Machine-learning estimates, not calculations

* o-HfO2 (space group Pca21), (C(i) + H(i)) complex: estimated HSE06 binding energy for n-type limit, E_F = E_c (energy cost of separating the pair) 0.4 eV